Learned estimates of DFT results for materials that may not exist:

[ML-PBEsol+U] CsNp3O9 [P-1]: low-frequency dielectric constant = 15.8
[ML-r²SCAN] Hg8Hf18O41(CoO3)2 [C2]: low-frequency dielectric constant = 24.1
[ML-r²SCAN] monoclinic Ba₆As₂P₂RuO₉ [P2₁/c]: low-frequency dielectric constant = 15.0
[ML-r2SCAN+U, with HSE06's ε∞] triclinic Os₄Ni₂CoCaSr₂O₁₄ [P1̄]: low-frequency dielectric constant = 17.5
[ML-r2SCAN+rVV10 and HSE06] monoclinic La₈H₁₀Br₂MnN₄O₂ [C2/c]: low-frequency dielectric constant = 18.2
[ML-r2SCAN and r2SCAN+rVV10] triclinic BiP₂S₄ [P1]: low-frequency dielectric constant = 23.5
[ML-r2SCAN+U and HSE06] monoclinic Ge₇Mn₄O₁₅ [P2₁/c]: low-frequency dielectric constant = 10.5
[ML-r²SCAN] monoclinic TaNaS₆ [Cc]: low-frequency dielectric constant = 9.1
[ML-HSE06+D3] cubic Ga₅Sc₃O₁₂ [Ia3̄d]: low-frequency dielectric constant = 19.5
[ML-HSE] triclinic Sr₄Be₂₃Si₅Pt₂N₂₆ [P1̄]: low-frequency dielectric constant = 13.6
[ML-r²SCAN] rhombohedral BeMgCa₂Sr₂N₄ [R3̄m]: low-frequency dielectric constant = 15.3
[ML-r2SCAN+U and HSE06] monoclinic RhFe₅B₂O₁₂ [P2₁/m]: low-frequency dielectric constant = 13.3
[ML-r²SCAN] tetragonal InNaCaF₆ [P4₂nm]: low-frequency dielectric constant = 5.48
[ML-r²SCAN] monoclinic HfCdPbCaO₆ [Cm]: low-frequency dielectric constant = 23.6
[ML-HSEsol] monoclinic Sc₄MgSe₇ [C2]: low-frequency dielectric constant = 20.5
[ML-r2SCAN and PBEsol+U] orthorhombic BeEr₃SbS₇ [Pca2₁]: low-frequency dielectric constant = 22.0
[ML-r²SCAN] triclinic CsBiO₅S [P1̄]: low-frequency dielectric constant = 10.5
[ML-r²SCAN] triclinic PH₁₈C₁₄N₂O₁₁ [P1]: low-frequency dielectric constant = 4.49
[ML-r²SCAN] rhombohedral barium cyanate [R3̄c]: low-frequency dielectric constant = 8.0
[ML-r²SCAN] tetragonal In₃ScSe₃S₃ [I4₁/amd]: low-frequency dielectric constant = 17.4
[ML-r2SCAN+U and HSE06] NaW2(PO4)3 [C2]: low-frequency dielectric constant = 9.1
[ML-r²SCAN] triclinic AgSc₅Sb₃As₃Se₁₇ [P1̄]: low-frequency dielectric constant = 27.7
[ML-GGA-PBEsol] orthorhombic Bi₅Zn₂ScO₁₁ [Pnma]: low-frequency dielectric constant = 30.6
[ML-r2SCAN+U and HSE06] triclinic C₃₀H₃₈N₆O₂ [P1̄]: low-frequency dielectric constant = 3.80
[ML-r2SCAN and r2SCAN+rVV10] Ba4AlIn3As4S16 [P3m1]: low-frequency dielectric constant = 13.2
[ML-r²SCAN] orthorhombic gallium tantalate [Pnc2]: low-frequency dielectric constant = 23.8
[ML-r²SCAN] triclinic C₄H₂₂Cl₃O₁₀Pr [P1̄]: low-frequency dielectric constant = 5.62
[ML-r2SCAN+U and HSE06] orthorhombic MoZn₃O₆ [P2₁2₁2₁]: low-frequency dielectric constant = 21.2
[ML-r2SCANh] orthorhombic sodium perchlorate [Cmcm]: low-frequency dielectric constant = 4.80
[ML-r²SCAN] monoclinic Ca₃P₁₄ [P2₁/c]: low-frequency dielectric constant = 13.7
[ML-r²SCAN] cubic MgKBO₃ [P2₁3]: low-frequency dielectric constant = 5.78
[ML-r2SCAN and r2SCAN+rVV10] orthorhombic rubidium tin iodide [Pnma]: low-frequency dielectric constant = 18.6